README: all listed values are machine-learned estimates of what the stated method would give and should not be cited as calculations or measurements. Some random noise has been added.

Result for the (Co_i–Al_Ge) defect complex in diamond-cubic Ge (Fd-3m), estimated DFT-HSE06 level, binding energy E_b for neutral pair from neutral constituents (positive means attraction): about 1.0 eV.
Entry for a single Al atom replacing Si at the plane of contact between ScNi and Si(100) (remark: an idealized interface): estimated DFT-r2SCAN interfacial dopant segregation energy = -1.32 eV.
We consider a vacancy of O next to Ti on Y's site in cubic Y2O3 (Ia-3), for which the estimated DFT-HSE06 binding energy of the complex for neutral pair from neutral constituents (> 0 is attractive) is 0.3 eV.
The short answer is that the estimated r²SCAN+rVV10 work of adhesion (energy per area to part the interface into relaxed surfaces, leaving the impurity where the energy is lower) for the Sn(100)/rock salt-structured VN(001) interface with P at a dose of 1.1e15 cm^-2 (remark: this method has passed no lab check, and failed one on pairs that react) is about 0.86 J/m^2.
As for B on Zn's site next to Co on Zn's site in ZnTe (F-43m), the association energy for neutral pair from neutral constituents (energy released on pairing) with estimated DFT-HSE06 comes out at about 0.8 eV.
Using estimated DFT-HSE06, we find that the pair binding energy (neutral pair from neutral constituents, positive = bound) for the P(Ge)–Se(Si) pair in zinc-blende Si₀.₅Ge₀.₅ (compositionally ordered alloy) is 1.3 eV.
Turning to Al on Si's site next to Ti on Si's site in HfSiO4 (I41/amd), the estimated DFT-HSE06 binding energy (positive if they attract) (between neutral defects) amounts to 1.1 eV.
The table lists the estimated DFT-r2SCAN minimum segregation energy (interface minus semiconductor interior, at the most favourable site) for one S atom in place of a host Si atom at the interface of Si(111) with an overlayer of Mo3Ge (remark: an idealized interface) as about -2.36 eV.
Within the estimated DFT-r2SCAN approximation, the interface segregation energy (referenced to the dopant inside the semiconductor, negative if the best interface site attracts it) for an extra Li atom between lattice sites in the interfacial region of Yb/Si(110) (remark: an idealized interface) takes the value -0.8 eV.
